Estimates from a network trained on simulations for materials that may not exist.

With ML-r2SCAN+rVV10, we obtain for hexagonal AuSn (10-11) with a cubic Ta<sub>3</sub>Al<sub>2</sub>C (100) overlayer (remark: this method failed a lab check) an ideal work of separation of 3.02 J/m².
Calculations on F<sub>6</sub>GaK<sub>2</sub>Li [Fm-3m] with ML-r²SCAN yield a high-frequency dielectric constant of 2.08.
Calculations on a (10-10)-oriented surface of Sb<sub>3</sub>Sn<sub>3</sub>Ti<sub>10</sub> [P-62m] with ML-r²SCAN yield a surface energy of 1.35 J/m².
With ML-r2SCAN+rVV10, we obtain for BiO<sub>50</sub>Ru<sub>7</sub>Y<sub>15</sub> [R-3m] a modulus of rigidity (G) of 59 GPa.